Learned estimates of DFT results for known or invented materials (not calculations).

With ML-DFT-r2SCAN, we obtain for YPt4Zn8 (I4/mmm, #139) a plasma frequency of 5.5 eV.
Calculations on ZrNi2In2 (Imma) with ML-DFT-r2SCAN yield a plasma frequency of 3.6 eV.
Calculations on Al3MgPd2 (P4/mmm, #123) with ML-DFT-r2SCAN yield a plasma frequency of 6.3 eV.
Calculations on Li3Ti4Co (Pm-3m, #221) with ML-DFT-r2SCAN yield a plasma frequency of 2.4 eV.
Calculations on YSc2Ni3 (P4/mmm) with ML-DFT-r2SCAN yield a plasma frequency of 5.6 eV.
Calculations on CuGeC (P63/mmc) with ML-DFT-r2SCAN yield a plasma frequency of 6.5 eV.
With ML-r2SCAN+rVV10, we obtain for Y6SiTe2As2 (P4/mbm, #127) a plasma frequency of 2.8 eV.
With ML-DFT-r2SCAN, we obtain for AuCu4Zn (P-1, #2) a plasma frequency of 7.5 eV.
Calculations on BaMg4Cu (I-4m2, #119) with ML-DFT-r2SCAN yield a plasma frequency of 4.0 eV.
With ML-DFT-r2SCAN, we obtain for BaPtSn3 (I4mm, #107) a plasma frequency of 4.2 eV.
Calculations on Ba2BiF8 (Immm) with ML-DFT-r2SCAN yield a plasma frequency of 1.0 eV.
Calculations on La2AgIn8 (P4/mmm, #123) with ML-DFT-r2SCAN yield a plasma frequency of 4.6 eV.
Calculations on LaCo3Ni (Imma, #74) with ML-DFT-r2SCAN yield a plasma frequency of 2.8 eV.
With ML-DFT-r2SCAN, we obtain for Zr2Ta4Ga2Ru5 (P4/mmm, #123) a plasma frequency of 3.0 eV.
With ML-DFT-r2SCAN, we obtain for Y6PdGa (I4/mmm) a plasma frequency of 2.1 eV.
Calculations on Nb4CoSi (I422) with ML-DFT-r2SCAN yield a plasma frequency of 2.5 eV.
With ML-DFT-r2SCAN, we obtain for Zr2Sc2C2N (C2/m, #12) a plasma frequency of 3.2 eV.
With ML-DFT-r2SCAN, we obtain for BaNiAl (P21/c) a plasma frequency of 2.3 eV.
Calculations on Ni3Hg2S2 (R-3m, #166) with ML-DFT-r2SCAN yield a plasma frequency of 3.3 eV.
Calculations on La4NbZn2Si3Pt10 (P31m) with ML-DFT-r2SCAN yield a plasma frequency of 2.8 eV.
With ML-DFT-r2SCAN, we obtain for PdAu7Ga2 (I4/mmm, #139) a plasma frequency of 6.7 eV.
With ML-DFT-r2SCAN, we obtain for Hf2VAl3 (R-3m, #166) a plasma frequency of 2.1 eV.
Calculations on V15Mn (Cmmm) with ML-DFT-r2SCAN yield a plasma frequency of 5.3 eV.
Calculations on TaNb6Bi (Pm-3, #200) with ML-r2SCAN+rVV10 yield a plasma frequency of 2.4 eV.